Approximate values: calculated results with some random noise added.

Evaluating the transition level (2+/0) above Ev for an O–O defect pair (OAs–OAs) in ZB GaAs (remark: the host may rearrange around O_As–O_As(0)) with approximate HSE gives 0.05 eV.
The entry for the In0.25Ga0.75N/GaN(0001) heterostructure with an interfacial N atom replaced by P (2.85×10¹⁴ cm⁻²) records the approximate r²SCAN ΔE_seg (In0.25Ga0.75N bulk → interface) as about -0.2 eV.
According to approximate r2SCAN+rVV10 with HSE06 band edges, the hole Schottky barrier for a WC-type MoP(0001) contact to rhombohedral Fe2O3(0001) (remark: this method failed a lab check: a barrier's change between two metals on one substrate) equals 2.4 eV.
We report the approximate r2SCAN+rVV10 with HSE06 band edges Ec(film) - Ec(substrate) for a cubic InAs(110)/hexagonal CrSi2(10-10) junction as -1.11 eV.
As for a H–Si defect pair (H(i)–Si(Hf)) in zircon-type HfSiO4, the E_bind (neutral pair from neutral constituents, energy cost of separating the pair) with approximate HSE comes out at 2.1 eV.
The change in n-type Schottky barrier height for the arsenic dopant replacing silicon at site 7 of atomic plane 5 (coordinated by 4 Si) at the interface between silicon and amorphous Ti0.50Si0.50, wide sample 1, according to approximate HSE06+SOC, is about -0.4 eV.
Note that the approximate HSE E_bind ((S(O)-Na(i))^3+ from S(O)^2+ + Na(i)^+, energy cost of separating the pair) for S on O's site next to interstitial Na in α-quartz SiO2 (P3221) (remark: S_O–Na_i(+3) may not be converged; the host may rearrange around S_O–Na_i(+3); S_O(+2) may not be converged; the host may rearrange around S_O(+2)) is -2.0 eV.
Applied to the 2D heterostructure WSSe/ZrS2 (remark: this method failed a lab check: barrier for holes), approximate r2SCAN+rVV10 with HSE06 band edges gives the Ev(bottom layer) - Ev(top layer) as -2.4 eV.
The short answer is that the approximate r2SCAN+rVV10 unrelaxed work of adhesion for MoSSe monolayer (S side down) in contact with Ti2CCl2 is 0.10 J m⁻².
The ΔE_seg (In0.5Ga0.5As bulk → interface) that approximate r²SCAN assigns to Sn in place of Ga or In at the interface of In0.5Ga0.5As on InP(001) (1.43×10¹⁴ per cm²) is 0.0 eV.
Going by approximate HSE, the acceptor level (0/-) above Ev for a complex of a vanadium substitutional on Si and a Be substitutional on Si in 4H-SiC (P63mc) should be 0.5 eV.
Using approximate dielectric-dependent hybrid+SOC, we find that the Ec(second layer) - Ec(first layer) for KTa0.25Nb0.75O3/Ca0.5Pb0.5Zr0.5Sn0.5O3 on Ca0.5Pb0.5Zr0.5Sn0.5O3(001) (remark: this method failed a lab check: barrier for electrons) is 2.4 eV.
For the arsenic impurity occupying silicon site 1 in plane 5, surrounded by 4 Si, at an amorphous Pt0.50Si0.50 contact on silicon (sample 3), we find the approximate r2SCAN (VASP, relaxed, k points: 6, spin orbit: False) segregation energy ΔE_seg vs. bulk to be about -0.54 eV.
